{"formula": "amorphous La54Cu46 oxide", "xc": "ML-r2SCAN with HSE06's shift", "remark": "a learned potential made the glass; this method failed a lab check", "predicted optical gap E_opt from Tauc extrapolation [eV]": 3.85}
{"formula": "PbTiO3/AgNbO3 on KNb0.75Sb0.25O3(001)", "xc": "an ML model of a dielectric-dependent hybrid + spin-orbit coupling", "remark": "this method failed a lab check", "conduction band offset (AgNbO3 relative to PbTiO3) [eV]": -0.44}
{"formula": "HfSn on amorphous HfO2", "xc": "ML-r2SCAN", "remark": "a learned potential made the glass; this method failed a lab check", "EWF [eV]": 3.62}
{"formula": "InAs0.1875P0.75Sb0.0625/InxAl1−xAs (x = 0.25) heterojunction on InP(001)", "xc": "ML-HSE06 + spin-orbit coupling", "remark": "this method failed a lab check", "conduction band offset (In0.25Al0.75As relative to InAs0.1875P0.75Sb0.0625) [eV]": 0.67}
{"formula": "Hf4Zn5Al(105)", "sg": "P4/mmm", "xc": "ML-r2SCAN", "specific surface energy [J m⁻²]": 1.73}
{"formula": "P4/nmm CaHCl(001) on R-3m GeSb2Te4(0001)", "xc": "ML-r2SCAN+rVV10", "remark": "this method failed a lab check", "work of separation W_sep [J m⁻²]": 0.21}
{"formula": "Cu20TaO12(PO4)7", "sg": "P-1", "xc": "ML-r2SCAN+U", "bulk modulus B [GPa]": 102}
{"formula": "NaCaBr3", "sg": "R3c", "case": "temperature: 300", "xc": "ML-r2SCAN", "average lattice thermal conductivity κ_L at 300 K without isotope scattering (Boltzmann transport equation, r2SCAN) [W m-1 K-1]": 0.98}